Q: What does ML-r²SCAN give for HfSi2 on GaN(0001)?
A: The interfacial energy σ is 0.32 J m⁻².

Q: What does ML-r²SCAN give for the Y3Ge5/Ga2AsSb (001) contact?
A: The interfacial energy σ is -0.05 J m⁻².

Task: estimate the ML-r²SCAN result for the V/AlN (000-1) contact.
Answer: interfacial energy σ 2.07 J m⁻²

Q: What does ML-r²SCAN give for the PdH/InGaP2 (001) contact?
A: The interfacial energy σ is -0.12 J m⁻².

Task: estimate the ML-r²SCAN result for the NbPt2/Ga2AsSb (110) contact.
Answer: interfacial energy σ 0.69 J m⁻²

Task: estimate the ML-r²SCAN result for the Mo2C/CdS (10-10) contact.
Answer: interfacial energy σ 1.40 J m⁻²

Task: estimate the ML-r²SCAN result for the V3Si/GaN (000-1) contact.
Answer: interfacial energy σ 0.95 J m⁻²

Task: estimate the ML-r²SCAN result for PtAl2 on ZnS(110).
Answer: interfacial energy σ 0.82 J m⁻²

Task: estimate the ML-r²SCAN result for the Pd5B2/4H-SiC (000-1) contact.
Answer: interfacial energy σ 1.26 J m⁻²

Q: What does ML-r²SCAN give for the ScCu/AlSb (001) contact?
A: The interfacial energy σ is -0.20 J m⁻².

Q: What does ML-r²SCAN give for ScH2 on Si(001)?
A: The interfacial energy σ is 0.70 J m⁻².

Q: What does ML-r²SCAN give for TiIr on 3C-SiC(001)?
A: The interfacial energy σ is 1.16 J m⁻².